Properties predicted by machine learning for materials that may not exist (not first-principles results).

Al0.125Ga0.875As0.875P0.125/Zn0.25Cd0.25Mg0.5S on GaAs(001); ML-HSE06 + SOC (remark: this method failed a lab check); hole barrier from the first layer into the second layer 1.91 eV
In0.625Ga0.375As0.6875P0.3125/GaAs0.6875P0.3125 on GaAs(001); ML-HSE06 + SOC (remark: this method failed a lab check); hole barrier from the first layer into the second layer 0.15 eV
In0.4375Ga0.5625As0.0625P0.9375/GaP on GaP(001); ML-HSE06 + SOC (remark: this method failed a lab check); hole barrier from the first layer into the second layer 0.25 eV
InGaAs (50% In)/InGaAs (12.5% In) interface grown on AlAs(001); ML-HSE06 + SOC (remark: this method failed a lab check); hole barrier from the first layer into the second layer 0.12 eV
In0.75Al0.1875Ga0.0625As/GaAs0.625Sb0.375 on InP(001); ML-HSE06 + SOC (remark: this method failed a lab check); hole barrier from the first layer into the second layer -0.39 eV
InAlAs (6.25% In)/SiGe (84.375% Ge) interface grown on GaSb(001); ML-HSE06 + SOC (remark: this method failed a lab check); hole barrier from the first layer into the second layer -0.92 eV
CdSSe (12.5% Se)/InAsP (75% P) interface grown on InP(001); ML-HSE06 + SOC (remark: this method failed a lab check); hole barrier from the first layer into the second layer -0.95 eV
InGaAs (56.25% In)/In₀.₅Al₀.₄₃₇₅Ga₀.₀₆₂₅As interface grown on GaAs(110); ML-HSE06 + SOC (remark: this method failed a lab check); hole barrier from the first layer into the second layer 0.27 eV
Ge/SiGe (3.125% Ge) interface grown on Si₀.₅Ge₀.₅(001); ML-HSE06 + SOC (remark: this method failed a lab check); hole barrier from the first layer into the second layer 0.78 eV
AlAsP (6.25% P)/Si interface grown on AlP(001); ML-HSE06 + SOC (remark: this method failed a lab check); hole barrier from the first layer into the second layer -0.18 eV
MgSSe (12.5% Se)/InAsP (6.25% P) interface grown on Ge(110); ML-HSE06 + SOC (remark: this method failed a lab check); hole barrier from the first layer into the second layer -2.49 eV
InGaAs (12.5% In)/InAlAs (56.25% In) interface grown on InP(001); ML-HSE06 + SOC (remark: this method failed a lab check); hole barrier from the first layer into the second layer 0.36 eV